Please note that all values here are machine-learned estimates of the indicated method's results, not actual calculations or measurements. Some random noise has been added.

When an interface between TiPdGe and Si(001) containing substitutional boron on the Si site (remark: an idealized interface) is treated with ML-predicted r2SCAN meta-GGA, the segregation energy (minimum dopant energy over interface sites minus its energy within the semiconductor) is -0.7 eV.
For interstitial scandium at the boundary between Si(001) and a film of NbNi₃ (remark: an idealized interface), ML-predicted r2SCAN meta-GGA gives the interfacial dopant segregation energy as -2.75 eV.
For the selenium–barium complex (Se_O–Ba_Zr) in zircon-type ZrSiO4, the complex binding energy for neutral defects (> 0 is attractive) at the ML-predicted HSE06 hybrid DFT level of theory is 1.80 eV.
The value we adopt for the ML-predicted r2SCAN meta-GGA work of separation of an overlayer of CoAl(110) on Mo-terminated Mo₃Si(001) (A15 type) with manganese at 4.9 atoms per nm² at the buried interface (remark: not checked against measurements) is about 3.7 J/m².
For the complex binding energy (energy released on pairing) for neutral pair from neutral constituents of a complex of substitutional Se on the Si site and an O interstitial defect in zincblende Si$_{0.5}$Ge$_{0.5}$ (No. 216, ordered alloy structure), ML-predicted HSE06 hybrid DFT yields 1.0 eV.
The predicted pair binding energy (neutral pair from neutral constituents, energy released on pairing) for the Zn-S pair (Zn_i–S_Si) in Si, using ML-predicted HSE06 hybrid DFT, is 1.1 eV.
ML-predicted r2SCAN meta-GGA work of separation (relaxed separated slabs minus the joined interface, per unit area, with the impurity on its preferred side) for the Rh(001)-on-HfO₂(101) (tetragonal zirconia structure) interface carrying 8.9e14 atoms/cm² of sulfur (remark: not checked against measurements): 0.10 J/m².
The ML-predicted r2SCAN meta-GGA functional places the interface segregation energy (lowest-energy interface site minus semiconductor bulk site) for sulfur at an interstitial site at the Ge(110) face beneath a layer of Yb (remark: an idealized interface) at -4.16 eV.
Here the interface segregation energy for an interstitial silver atom located at the Si(001)/amorphous Al₀.₆Si₀.₄O₁.₇ boundary (remark: an idealized interface; a learned potential made the glass) is given by ML-predicted r2SCAN meta-GGA as about -1.3 eV.
The entry for a substitutional aluminum atom in the interfacial region of ZrAg (relaxed from COD 1509569)/Si(001) (remark: an idealized interface) records the ML-predicted r2SCAN meta-GGA segregation energy (dopant energy at the best interface site minus that inside the semiconductor) as about -2.28 eV.
Result for the P_Mo substitutional defect and lithium substituting for Mo on neighbouring sites in single-layer MoSe₂ (remark: all defects neutral), ML-predicted HSE06 hybrid DFT level, binding energy: about 1.4 eV.
For reference, the ML-predicted HSE06 hybrid DFT binding energy (positive if they attract) (between neutral defects) for a missing yttrium atom adjacent to a fluorine interstitial defect in cubic O3Y2 (Ia-3, #206) is 0.3 eV.
The ML-predicted r2SCAN meta-GGA functional places the segregation energy per atom (most stable interface position minus a position inside the semiconductor) for one tin atom in place of a host Si atom where amorphous Nb₂O₅ meets Si(001) (remark: an idealized interface; a learned potential made the glass) at about -0.5 eV.
